Machine-learning estimates, not calculations

HfB2(11-20) [P6/mmm]/Sr(0001) [P63/mmc] stack | ML-r²SCAN+rVV10 | work of separation (WoS): 2.18 J m⁻²
YSi2(101) [I41/amd]/AuSn(0001) [P63/mmc] stack | ML-r²SCAN+rVV10 | work of separation (WoS): 2.35 J m⁻²
Sr(111)/TiO2-terminated cubic perovskite-type BaTiO3(001) | ML-r²SCAN+rVV10 (remark: this method failed a lab check: a work of adhesion's change between two substrates) | interfacial cleavage energy: 2.35 J m⁻²
LaRh2(100) [Fd-3m]/Cu2ZnGeTe4(001) [I-4] stack | ML-r²SCAN+rVV10 (remark: this method failed a lab check: work of separation) | work of separation (WoS): 2.44 J m⁻²